Machine-learning estimates, not calculations

4H-SiC (space group P63mc), Ga on Si's site next to In on Si's site by ML-hybrid DFT (HSE06) → binding energy (positive if they attract) (Fermi level at the conduction band's bottom) -0.53 eV
monoclinic zirconia, complex formed by a copper-for-zirconium substitution and interstitial nitrogen by ML-estimated hybrid DFT (HSE06) → binding energy (positive if they attract) (Fermi level at mid-gap) 1.87 eV
HfO2 (space group Pca21), W on Hf's site next to W on Hf's site by surrogate hybrid DFT (HSE06) → binding energy (positive if they attract) (W_Hf(+1) + W_Hf(+2) → W_Hf–W_Hf(+3)) 0.07 eV
ZB indium phosphide, complex formed by a magnesium-for-indium substitution and interstitial vanadium by estimated hybrid DFT (HSE06) → binding energy (positive if they attract) (between neutral defects) 1.86 eV